Estimated by a model fitted to DFT

| Formula | Symmetry | Case | Method | Result |
|---|---|---|---|---|
| corundum (Al2O3) | - | nearest-neighbour configuration of one F atom in place of a host O atom and In at a site normally held by Al | estimated HSE06 | binding energy for F_O(+1) + In_Al(0) → F_O–In_Al(+1) 0.14 eV |
| monoclinic ZrO2 | P21/c | nearest-neighbor pair of Li at a Zr site and Hf substituting for Zr | ML-HSE06 | neutral-state association energy 0.03 eV |
| wurtzite GaN | - | 1NN complex of interstitial C with the N_i defect | surrogate HSE06 | neutral complex dissociation energy 2.25 eV |
| cubic BN | - | C atom at an interstitial site beside La in place of one B atom | estimated HSE06 | binding energy (positive if they attract) (between neutral defects) 1.22 eV |
| monoclinic HfO2 | - | N on O's site next to interstitial N | surrogate HSE06 | association energy for N_O(-1) + N_i(+1) → N_O–N_i(0) 1.54 eV |
| Si-I | - | Mn atom at an interstitial site beside substitutional Cu on the Si sublattice | estimated HSE06 | energy lowering upon pairing, Cu_Si(0) + Mn_i(+1) → Cu_Si–Mn_i(+1) 1.68 eV |
| InGaZnO4 | P2/m | Ca in place of one In atom next to Zr at a Zn site, an ordered alloy | ML-predicted HSE06 | fixed-charge binding energy (q = +1) 0.7 eV |
| bixbyite In2O3 | Ia-3 | Nb_In substitutional defect and an interstitial Cr atom on neighbouring sites | surrogate HSE06 | fixed-charge binding energy for Nb_In(+2) + Cr_i(+1) → Nb_In–Cr_i(+3) -0.67 eV |